crystal, space group, case, functional, ionization energy [eV]
CaReN3 (calcium rhenium nitride), "C2/c, monoclinic", (20-1) facet, ML-DFT (r2SCAN), 5.26